Rough figures, taken from calculations and perturbed at random.

For the double donor level (2+/+) above E<sub>v</sub> for Sc on Mg's site next to Sc on Mg's site in MgO (Fm-3m), the approximate PBE0 value is about 5.43 eV.
Question: For Sb in place of Ge or Si at the interface of Si0.75Ge0.25 on Si(001) (1.69×10¹⁴ per cm²) (remark: the alloy is an ordered stand-in), what is the energy at the Si site in bulk Si<sub>0.75</sub>Ge<sub>0.25</sub> relative to the main interface site in approximate r2SCAN? Answer: about 0.02 eV.
We report the approximate r2SCAN metastable triple donor level (3+/2+) above E<sub>v</sub> for a nearest-neighbor F<sub>C</sub>–Ge<sub>Si</sub> pair in 4H-silicon carbide as 0.75 eV.
The table lists the approximate HSE06 segregation energy from bulk AlAs for the fluorine interstitial at the interface between AlAs and the GaAs(001) substrate (areal density 1.56 × 10¹⁴ cm⁻²) as about -0.05 eV.
For the binding energy E<sub>b</sub> (energy cost of separating the pair) for Fermi energy at mid-gap for F on O's site next to a vacancy of Sr in tetragonal SrTiO3 (I4/mcm) (remark: sensitive to the host's soft mode; the perfect host can distort, which the reference lacks), the approximate HSE06 value is about -0.07 eV.
